Neural-network predictions for known or invented materials.

ML-r²SCAN+rVV10 run on K5TlSn4Br14 (potassium thallium tin bromide) (I-4) finished: hole mass = 0.47 m_e
ML-r²SCAN+rVV10 run on Cu-Pd-Ga compound Cu2PdGa (P4/mmm) finished: estimated band gap = 0.00 eV
ML-DFT-r2SCAN run on Mo-Be compound MoBe (Cmcm), (001) surface plane finished: surface energy = 3.38 J/m2
ML-r²SCAN with HSE06 band edges run on interface between YZn and In2AsP(001) (remark: this method failed a lab check) finished: electron barrier = -0.31 eV
ML-DFT-r2SCAN run on AuO19 (gold oxide) (R-3m) finished: formation energy = 0.04 eV/atom
ML-DFT-r2SCAN run on IrSi on ZnTe(001) finished: interface energy = 1.52 J/m²
ML-DFT-r2SCAN run on K2NiMg2S4 (potassium nickel magnesium sulfide) (Fmmm) finished: electron effective mass = 2.24 m_e
ML-r²SCAN+rVV10 with HSE06 band edges run on Ibam Na3AgO2(110) on Fm-3m LuN(100) finished: valence offset (film less substrate) = -1.25 eV
ML-r²SCAN with HSE06's shift run on melt-quenched amorphous 33.3B2O3–66.7TiO2 (mol%) (remark: a learned potential made the glass; this method failed a lab check) finished: estimated Tauc gap = 4.25 eV
ML-r²SCAN+rVV10 run on melt-quenched amorphous Si0.78Mg0.22O1.526N0.17 (remark: a learned potential made the glass) finished: Young's modulus = 89 GPa
ML-HSE06 + SOC run on Al0.125Ga0.875As0.6875Sb0.3125/Al0.5Ga0.5As0.625Sb0.375 on GaAs(001) (remark: this method failed a lab check) finished: electron barrier from the first layer into the second = 0.11 eV
ML-DFT-HSE06 run on In4Dy2As3P3 (P3m1) (remark: 4f levels left out) finished: estimated band gap = 0.74 eV
ML-DFT-r2SCAN run on AuMo on top of a-HfO2 (remark: a learned potential made the glass) finished: unrelaxed work of separation = 1.20 J/m²
ML-r²SCAN+rVV10 with HSE06 band edges run on R3m MoS2(0001) on Ama2 Sr2RuS4(010) finished: valence offset (film less substrate) = -0.36 eV
ML-DFT-r2SCAN run on W2AlB2 (tungsten aluminum boride) (P4/mbm) finished: shear modulus = 185 GPa
ML-r²SCAN+rVV10 run on MoGaInMgSe6 (P-1) finished: mean lattice thermal conductivity with one isotope of each element at 300 K by the Boltzmann equation in r2SCAN = 3.12 W/(m K)
ML-DFT-r2SCAN run on melt-quenched amorphous 93.3SiO2–4.1MgO–2.6Y2O3 (mol%) (remark: a learned potential made the glass) finished: formation energy = -2.95 eV/atom
ML-DFT-r2SCAN run on Mg-Pd-Sn compound Mg2Pd8Sn (C2/m) finished: bulk modulus = 144 GPa
ML-DFT-r2SCAN run on LaRhSi3 (lanthanum rhodium silicide) (I4mm) finished: resistivity at 300 K = 26.9 μΩ cm
ML-DFT-r2SCAN run on Na2SnSe2O8 (R-3m) finished: electronic permittivity by r2SCAN = 3.26
ML-DFT-r2SCAN run on GaHfF7 (gallium hafnium fluoride) (P3m1) finished: electronic permittivity by r2SCAN = 2.22
ML-HSEsol run on Nb2CsPS10 (Pc) finished: static dielectric constant = 7.3
ML-DFT-r2SCAN run on CaGaAlS4 (calcium gallium aluminum sulfide) (P4/nbm), absolute temperature 300 K finished: isotopically pure lattice thermal conductivity = 3.4 W/(m K)
an ML model of a dielectric-dependent hybrid + SOC run on BaSn0.25Ti0.75O3/PbTi0.5Ge0.5O3 on GdScO3(001) (remark: this method failed a lab check) finished: hole barrier from the first layer into the second = -1.08 eV